Values estimated by a neural network for known or invented materials (not simulated directly).

With ML-r²SCAN+rVV10, we obtain for Ca3Mg2As4(20-1) surface (space group C2/m, No. 12) a specific surface energy of 0.8 J/m².

Calculations on one strontium and one molybdenum atom with their lattice sites swapped in Sr2MoO4 (space group Pbca, No. 61) (charge: 0) with ML-r²SCAN yield a ΔE for site exchange of a nearby atom pair of 4.0 eV.

Calculations on amorphous Si0.54Al0.31Y0.15O1.22N0.37 with an ML model of a learned potential yield a mass density of 3.1 g/cm3.

With ML-HSE06 with spin–orbit coupling, we obtain for In0.625Al0.375P/InAs0.375P0.625 on InP(001) (remark: this method failed a lab check) a VBO (In0.625Al0.375P − InAs0.375P0.625) of -0.3 eV.

With ML-r²SCAN+rVV10 with HSE06 band edges, we obtain for Bi(0001) on ZrO2(001) (tetragonal zirconia structure) an n-type SBH of 1.3 eV.

With ML-r²SCAN, we obtain for Ru6Al5B (space group Immm) an E_form of -0.6 eV per atom.

With ML-r²SCAN, we obtain for Ra3Ca6Nb4Sb2O24 (space group C222, No. 21) (at T = 300 K) an isotopically pure lattice thermal conductivity of 1.9 W/m·K.

Calculations on the V_Ag defect in Ag2P7 (space group C2/m, No. 12) (in the growth regime where the defect forms most readily) with ML-r²SCAN with HSE06 band edges (remark: further charges may be stable) yield a formation energy for E_F in the middle of the band gap of 0.2 eV.